Compound & Symmetry & System & Method & Remark & Result \\
\hline
La3Ni/a-HfO2 interface, with 4.5 O/nm² at the interface & - & - & ML-DFT (r2SCAN) & a learned potential made the glass; this method failed a lab check & effective workfunction Φ_eff 3.32 eV \\
tetragonal sodium iron sulfide NaFeS2 & #140 & (114) slab & ML-DFT (r2SCAN) & - & surface energy σ 0.32 J m⁻² \\
tetragonal Ca2 F18 Pt1 Sn2 Sr1 & #82 & - & ML-DFT (r2SCAN) & - & hole effective mass mh* 28.1 m_0 \\
HfO2 (110) (Pca21)/tetragonal HfO2 (100) junction & - & - & ML-r2SCAN+rVV10 with HSE06 band edges & - & hole barrier from the film into the substrate 0.02 eV \\
hexagonal Hf (hafnium) & #194 & dilute Ni solute & ML-DFT (r2SCAN) & - & heat of solution with respect to the pure elemental solute 0.69 eV \\
CoSi2 (110)/single-layer antimonene & - & - & ML-r2SCAN+rVV10 with HSE06 band edges & this method failed a lab check & ΦBn 0.84 eV \\
Ba2NiHf2O7 & P-421m & - & ML-hybrid DFT (HSE06) & - & ε∞ 3.92 \\
tetragonal intermetallic BaSr3Sc8Ir12 & #139 & - & ML-DFT (r2SCAN) & - & plasma frequency 4.42 eV \\
hexagonal InN (0001)A/rhombohedral KDyS2 (10-14) junction & - & - & ML-r2SCAN+rVV10 with HSE06 band edges & 4f levels left out & hole barrier from InN into KDyS2 0.34 eV \\
orthorhombic yttrium silver bismuth selenide Y2Ag3BiSe6 & #72 & silver vacancy & ML-hybrid DFT (HSE06) & further charges may be stable & acceptor ionization energy (0/-1) 0.00 eV \\
monoclinic indium cadmium sulfide In2CdS6 & #15 & - & ML-hybrid DFT (HSE06) & - & ε∞ 5.52 \\
monolayer arsenene on W(111) & - & - & ML-r2SCAN+rVV10 & - & rigid work of separation 4.85 J m⁻² \\
La2AuInSe5 & Cmc21 & Se vacancy & ML-r2SCAN+rVV10 with HSE06 band edges & further charges may be stable & (+1/0) donor level above the valence band 0.70 eV \\
orthorhombic Ba1 K1 Li1 Mg1 P2 & #51 & (110) slab, from the bulk band edges & ML-DFT (r2SCAN) & - & IP 2.76 eV \\
triclinic hafnium zirconium nickel oxide Hf2ZrNi6O15 & #1 & - & ML-r2SCAN+U & - & shear modulus G 80 GPa \\
Y2In/c-BN (110) contact & - & - & ML-r2SCAN with HSE06 band edges & this method failed a lab check & ΦBn 2.75 eV \\
Sb-doped Pd at 450 K & - & - & ML-DFT (r2SCAN) & - & free energy of solute segregation to grain boundaries -0.40 eV \\
tetragonal tungsten antimonide WSb & #141 & - & ML-DFT (PBEsol) & - & shear modulus G 64 GPa \\
cubic intermetallic Cs4Pb3Sn & #218 & temperature: 300 & ML-DFT (r2SCAN) & - & directionally averaged lattice thermal conductivity κl at 300 K for a monoisotopic composition (Peierls–Boltzmann equation, r2SCAN) 0.240 W/mK \\
monoclinic As2 O8 Ra1 Se1 & #12 & - & ML-r2SCAN+U & - & compression modulus 57 GPa \\
trigonal At1 Ba2 H3 & #164 & - & ML-DFT (r2SCAN) & - & static εr 11.4 \\
monoclinic barium tin iodide BaSnI4 & #12 & - & ML-r2SCAN+rVV10 & - & CBM effective mass 0.49 m_0 \\
monoclinic Al3 B1 N4 & #7 & cobalt replacing aluminum & ML-hybrid DFT (HSE06) & further charges may be stable & (+1/0) donor level above the valence band 0.63 eV \\
tetragonal As4 Si2 Ti1 & #111 & at 300 K & ML-DFT (r2SCAN) & - & isotopically pure κph 16.5 W/mK \\
monoclinic Ca1 Mg2 O24 Pb3 V6 & #9 & - & ML-r2SCAN+U & - & shear modulus G 30.9 GPa \\
Pr7InSn14Au14 & I4/mmm & (301) surface & ML-r2SCAN+rVV10 & - & vacuum work function 4.15 eV \\
hexagonal MnMoS4 (manganese tetrathiomolybdate) & #187 & at 300 K & ML-r2SCAN+rVV10 & - & isotopically pure κph 69 W/mK \\
orthorhombic intermetallic Cu3Au4Ga & #65 & - & ML-DFT (r2SCAN) & - & shear modulus G 27.7 GPa \\
β-Al1.25In0.5Ga0.25O3/β-Al0.25In0.5Ga1.25O3 heterostructure on a (001) β-Al0.5Ga1.5O3 substrate & - & - & an ML model of a dielectric-dependent hybrid+SOC & this method failed a lab check & electron barrier from β-Al1.25In0.5Ga0.25O3 into β-Al0.25In0.5Ga1.25O3 -0.63 eV \\
cubic FeNi3 (100)/cubic AlSb (110) stack & - & - & ML-r2SCAN+rVV10 with HSE06 band edges & this method failed a lab check & ΦBn 0.90 eV \\
PdHf/a-SiO2 interface & - & - & ML-DFT (r2SCAN) & a learned potential made the glass & unrelaxed work of adhesion 1.94 J m⁻² \\
triclinic Ge2 O6 Tl1 V1 & #2 & - & ML-r2SCAN+U & - & shear modulus G 29.3 GPa \\